# Approximate values from a learned model for real and hypothetical materials

Interstitial Co in Hg4ZnSe5 (I-4) was studied in an ML model of the study of a defect (r2SCAN+rVV10, against HSE06's band edges) (remark: further charges may be stable), where its defect formation energy at mid-gap under the most favorable growth conditions equals 0.5 eV.
Within ML-r2SCAN+rVV10 with HSE06 band edges, the point defect Pd_Ga in Hg₄Ga₁₆Sb₁₆Se₃S (R3m, rhombohedral) (growth conditions giving the lowest defect formation energy) (remark: further charges may be stable) is found to have an E_form (EF at midgap) of 2.0 eV.
Se vacancy in NiPSe3 (C2/m) (in the growth that favours it most) was studied in ML-r2SCAN+rVV10 with HSE06 band edges (remark: further charges may be stable), where its E_form (EF at midgap) equals 1.0 eV.
Within ML-r2SCAN with HSE06 band edges, Ti on Zr's site in ZrTiO4 (P2/c) (in the growth that favours it most) (remark: further charges may be stable) is found to have an E_form (EF at midgap) of 1.0 eV.
Within ML-r2SCAN with HSE06 band edges, the point defect v_As in Cu₂Mg₂Ca₃As₄ (P-3m1, trigonal) (growth conditions giving the lowest defect formation energy) (remark: further charges may be stable) is found to have an E_form (EF at midgap) of 2.5 eV.
Within ML-r2SCAN+rVV10 with HSE06 band edges, P on As's site in Sr2MgAs2 (Cmc21) (in the growth that favours it most) (remark: further charges may be stable) is found to have an E_form (EF at midgap) of 0.2 eV.
Within ML-r2SCAN with HSE06 band edges, the point defect Si_Ga in Ga₄LaNaS₈ (Fddd, orthorhombic) (growth conditions giving the lowest defect formation energy) (remark: further charges may be stable) is found to have an E_form (EF at midgap) of -0.1 eV.
Interstitial Ba in BaGaF5 (P-6) (in the growth that favours it most) was studied in ML-r2SCAN with HSE06 band edges (remark: further charges may be stable), where its E_form (EF at midgap) equals 2.8 eV.